Note: every value here is a machine-learned estimate of the named method's result; none was calculated or measured. Some random noise has been added.

For a pair made of a phosphorus dopant on a germanium site and an iron dopant on a germanium site in zincblende Si0.5Ge0.5 (ordered alloy), the pairing energy (neutral defects, positive = bound) at the ML-estimated hybrid DFT (HSE06) level of theory is 1.34 eV.
The relaxed separation energy per unit area that ML-estimated r2SCAN+rVV10 assigns to NiAl (110) on YOF (0001) (rhombohedral oxyfluoride type) with F at 1/3 monolayer coverage where the two meet (remark: this method failed a lab check: a work of adhesion's change between two substrates) is about 0.6 J/m2.
For Ru on Ge's site next to interstitial vanadium in zinc-blende SiGe (F-43m, an ordered alloy), the ML-estimated hybrid DFT (HSE06) binding energy (positive if they attract) (between neutral defects) is about 1.9 eV.
Method: ML-estimated DFT (r2SCAN); property: impurity-modified work of separation; structure: Al (111) on TaB (111) (CrB type) with S impurities at 2.5e14 cm⁻² trapped beneath the film (remark: not checked against measurements); value: 1.72 J/m2.
The pairing energy (neutral defects, positive if bound) obtained with ML-estimated hybrid DFT (HSE06) for a hydrogen substitutional on nitrogen paired with an oxygen substitutional on nitrogen (H_N–O_N) in hexagonal boron nitride is about 4.3 eV.
Result for a layer of Ag (111) on a substrate of TiSi-terminated Ti₅Si₃ (10-11) (Mn5Si3 type) with 9.8e14 atoms/cm² of S sandwiched between them (remark: this method has passed no lab check, and failed one on pairs that react), ML-estimated r2SCAN+rVV10 level, work of separation (relaxed separated slabs minus the joined interface, per unit area, with the impurity on its preferred side): about 1.2 J/m2.
Property: separation energy per unit area (after relaxation, impurity kept on the side that minimizes the energy); system: Pb (111) bonded to CaMoO₄ (112) (scheelite type) with 13.4 atoms/nm² of B in between (remark: not checked against measurements); ML-estimated DFT (r2SCAN) value: 0.02 J/m2.
The short answer is that the ML-estimated r2SCAN+rVV10 interfacial work of separation for the CuZn (110)/MoB₂ (01-12) (rhombohedral MoB₂ type) boundary decorated with 4.6 atoms of O per square nanometre (remark: this method has passed no lab check, and failed one on pairs that react) is 2.00 J/m2.
With ML-estimated DFT (r2SCAN), the best-site segregation energy for one Se atom in place of a host Ge atom placed at the TaGe₂-on-Ge (111) interface (remark: an idealized interface) is about -2.1 eV.
Estimated interstitial trapping energy for the dopant-decorated vacancy B3V in diamond-cubic Ge with the S_i defect attached (remark: all defects neutral) (ML-estimated hybrid DFT (HSE06)): about 4.8 eV.
Checked the ML-estimated DFT (r2SCAN) bulk-to-interface transfer energy (dopant energy at the best interface site minus that in the semiconductor) for C at a site normally held by Si at an interface site in the Ta₅Si₃/Si (111) stack (remark: an idealized interface) and got -0.1 eV.
Applied to Mn on Ge's site next to interstitial Mn in diamond-cubic Ge (Fd-3m), ML-estimated hybrid DFT (HSE06) gives the pairing energy (neutral defects, isolated defects minus complex) as 2.5 eV.
